## CsBaNbSe4 (#11), T = 300 K
ML-r²SCAN+rVV10 results
κ_L (isotopically pure): 0.4 W/m-K

## Na3Ga9Re7Pb6W (#51)
ML-r2SCAN meta-GGA results
bulk resistivity at room temperature: 64 uOhm cm

## Ta4Pt5Ga (#47)
ML-r2SCAN meta-GGA results
estimated band gap: 0.0 eV

## C14H8Ag2N8 (P-1)
ML-r²SCAN+rVV10 results
valence-band hole effective mass: 5 m_e

## Sr6Mn4Cu9 (Immm)
ML-DFT (PBEsol) results
shear modulus: 22 GPa

## SrZr4Ta3Mn4S6O18 (#2)
ML-r²SCAN+U results
valence-band hole effective mass: 5 m_e

## U2Hf5In (Pbam)
ML-r2SCAN meta-GGA results
incompressibility: 93 GPa

## Ti8C3V2N3 (P-3m1)
ML-r2SCAN meta-GGA results
ΔH_f: -1.2 eV atom⁻¹